- P63/mmc GaS(0001) on I41/amd ScPO4(110): ML-r²SCAN+rVV10 interface dipole Δ -0.02 eV
- Li₄PNb₃O₁₂ in R3, no. 146, vacancy on the phosphorus sublattice, defect formation energy minimized over growth conditions: ML-r²SCAN with HSE06 band edges (remark: further charges may be stable) formation energy in the 0 charge state with the Fermi level at the valence band maximum 6.11 eV